| formula | space group | functional | Drude plasma frequency [eV] |
|---|---|---|---|
| Mo2GaB2 | Pmmn | ML-r2SCAN meta-GGA | 4.05 |
| LaY2Mg | P4mm | ML-r2SCAN meta-GGA | 2.34 |
| RhNiCo2O6 | P21/c, #14 | ML-r2SCAN meta-GGA | 1.23 |
| GaRhCaGe2 | I-4m2, #119 | ML-r2SCAN meta-GGA | 4.01 |